Estimates for ideal, clean interfaces

Formula  Theory  Remark  Result
orthorhombic PtSi (101)/tetragonal TaO2 (110) interface  surrogate r2SCAN+rVV10  -  work of separation (WoS) 1.42 J/m2
cubic PrB6 (111)/trigonal SnS2 (0001) interface  surrogate r2SCAN+rVV10  this method failed a lab check: work of separation  work of separation (WoS) 0.52 J/m2
cubic Cu15Si4 (110)/orthorhombic CoGe2 (201) interface  surrogate r2SCAN+rVV10  -  work of separation (WoS) 2.44 J/m2
P-3m1 HfS2(0001) on F-43m YPtSb(110)  surrogate r2SCAN+rVV10  -  work of separation (WoS) 0.77 J/m2
cubic ZrRh3 (110)/cubic SrMnO3 (110) interface  surrogate r2SCAN+rVV10  this method failed a lab check: work of separation  work of separation (WoS) 2.86 J/m2
tetragonal Mo2B (001)/orthorhombic Sb2S3 (100) interface  surrogate r2SCAN+rVV10  this method failed a lab check: work of separation  work of separation (WoS) 2.94 J/m2
cubic Rh2P (100)/tetragonal Mn2Au (001) interface  surrogate r2SCAN+rVV10  -  work of separation (WoS) 4.08 J/m2
orthorhombic ScSi (010)/cubic K2Te (110) interface  surrogate r2SCAN+rVV10  this method failed a lab check: work of separation  work of separation (WoS) 0.58 J/m2
tetragonal PdS (110)/cubic CeO2 (110) interface  surrogate r2SCAN+rVV10  -  work of separation (WoS) 0.79 J/m2
Cu(111) on Al2O3(100) (β-gallia structure)  surrogate r2SCAN+rVV10  this method failed a lab check: a work of adhesion's change between two substrates  interfacial cleavage energy 0.54 J/m2
hexagonal ZrTe (10-10)/TaN (10-10) [P-6m2] interface  surrogate r2SCAN+rVV10  -  work of separation (WoS) 0.44 J/m2
hexagonal Cr2AlC (0001)/cubic InTe (111) interface  surrogate r2SCAN+rVV10  -  work of separation (WoS) 2.58 J/m2